These calculated values have been blurred a little, so none is exact

According to approximate HSE06, N on O's site next to Y on Hf's site in HfZrO4 (space group Pc) (an ordered alloy) has a pair binding energy for a Fermi level at the conduction band's bottom of -0.45 eV. At the approximate HSE06 level, the F-on-O substitution adjacent to the Al_Zr substitutional defect in monoclinic ZrO2 shows a binding energy of the pair in charge state 0 of 0.54 eV. According to approximate HSE06, a nearest-neighbor pair of a H_i interstitial and Cd substituting for Ga in 3C-GaP has a binding energy of the pair in charge state -2 of -0.41 eV. At the approximate HSE06 level, a Si_Y substitution paired with a vacant O site in C-type Y2O3 shows a stabilization energy of the pair in Si_Y(+1) + v_O(0) → Si_Y–v_O(+1) of 0.44 eV.